# Neural-network predictions for materials that may not exist (not first-principles results)

Task: estimate the ML-DFT-r2SCAN result for MgTiO3 (R3c) (at 300 K).
Answer: isotopically pure lattice thermal conductivity 12.4 W/(m K)

Task: estimate the ML-DFT-r2SCAN result for amorphous Al2O3 with a TiCa overlayer, with 2 interfacial O atoms per nm² (remark: a learned potential made the glass; this method failed a lab check).
Answer: effective work function 3.24 eV

Q: What does ML-DFT-r2SCAN give for the (001) surface of SmPd2Al2 (I4/mmm)?
A: The adsorption energy of CO by r2SCAN is -1.66 eV.

Q: What does ML-HSE06 with spin–orbit coupling give for the InGaAs (43.75% In)/AlGaP (31.25% Al) heterojunction grown on ZnSe(001) (remark: this method failed a lab check)?
A: The electron barrier from the first layer into the second is 0.34 eV.